Surrogate-model predictions

P213 RhSi(100) on P4/mmm NbIr(100) by ML-estimated r2SCAN+rVV10 => work of separation 3.96 J/m^2
hexagonal Hf2S (10-12)/trigonal CaZn2As2 (10-11) by ML-estimated r2SCAN+rVV10 (remark: this method failed a lab check: work of separation) => work of separation 1.95 J/m^2
orthorhombic HfSi2 (010)/CsCl-type TmTl (100) by ML-estimated r2SCAN+rVV10 => work of separation 3.65 J/m^2
monoclinic TaSb2 (001)/fcc Au (111) by ML-estimated r2SCAN+rVV10 => work of separation 2.6 J/m^2
orthorhombic PtGe2 (110)/monoclinic Nb2Se (001) by ML-estimated r2SCAN+rVV10 => work of separation 1.11 J/m^2
orthorhombic SrRuO3 (010)/tetragonal ZrH2 (101) by ML-estimated r2SCAN+rVV10 => work of separation 3.79 J/m^2
trigonal IrGe4 (0001)/cubic GaN (111)A by ML-estimated r2SCAN+rVV10 (remark: this method failed a lab check: work of separation) => work of separation 2.86 J/m^2
cubic Ir (110)/L12 CuAu3 (111) by ML-estimated r2SCAN+rVV10 => work of separation 3.51 J/m^2
monoclinic HfTe3 (001)/orthorhombic BiInO3 (110) by ML-estimated r2SCAN+rVV10 (remark: this method failed a lab check: work of separation) => work of separation 0.32 J/m^2
cubic BaNbO3 (110)/trigonal Zr5Te6 (11-20) by ML-estimated r2SCAN+rVV10 => work of separation 1.27 J/m^2
Au(111) on MoC(10−11) (tungsten carbide structure) by ML-estimated r2SCAN+rVV10 (remark: this method has passed no lab check, and failed one on pairs that react) => work of separation 2.71 J/m^2
trigonal Ge2As2Te5 (0001)/SiO2 (100) (P4_12_12) by ML-estimated r2SCAN+rVV10 => work of separation 0.83 J/m^2